A fitted model's guesses (not first-principles results).

We ran ML-r2SCAN+rVV10 on Rb6Bi5Te (space group C2/m) and found that its Im ε$_{inter}$ at ħω = 3 eV is 6.75. When Y$_{6}$CV$_{2}$S$_{3}$ (space group #12) is calculated with ML-DFT (r2SCAN), the Im ε$_{inter}$ at ħω = 3 eV is 8.4. When Ca$_{2}$NiHf$_{3}$ (space group #194) is calculated with ML-DFT (r2SCAN), the Im ε$_{inter}$ at ħω = 3 eV is 10.4. We ran ML-DFT (r2SCAN) on Ba4La9In12Pd (space group P4/mmm) and found that its Im ε$_{inter}$ at ħω = 3 eV is 8.6.